# A fitted model's guesses for known or invented materials

Formula & Symmetry & Functional & Elastic modulus (E) [GPa] \\
\hline
CuNi3Fe4Si16 & P4/mmm, No. 123 & ML-r²SCAN & 213 \\
KInCd3Ni3(P2O7)4 & P2 & ML-r²SCAN+U & 111 \\